Machine-learning estimates, not calculations

Compound  Theory  Remark  Work of separation [J/m²]
cubic RbI(100) on cubic Si(110)  surrogate r2SCAN+rVV10  -  0.29
tetragonal NbAs(001) on M'-GdTaO4(11-1)  surrogate r2SCAN+rVV10  this method failed a lab check: work of separation  2.25
I4/mcm Ta5Si3(110) on I4/mmm NbGa3(101)  surrogate r2SCAN+rVV10  -  4.41
Fm-3m Al(111) on I4/mmm Sr4As2O(001)  surrogate r2SCAN+rVV10  this method failed a lab check: work of separation  1.03